Surrogate-model predictions for materials that may not exist (not first-principles results):

When a (201)-oriented Al2Ga2P3As surface (space group C2) is calculated with ML-r²SCAN, the surface energy σ is 1.01 J/m².
We ran ML-r²SCAN on melt-quenched amorphous Zr28.4Ta4.2O67.4 (remark: a learned potential made the glass) and found that its static relative permittivity εr is 23.8.